Estimates from a network trained on simulations.

formula & symmetry & case & functional & isochoric heat capacity [MJ/(m³ K)] \\
\hline
BaSrPt$_2$Se$_2$O$_{12}$ & P2$_1$ & temperature: 300 K & ML-DFT (r2SCAN) & 2.23 \\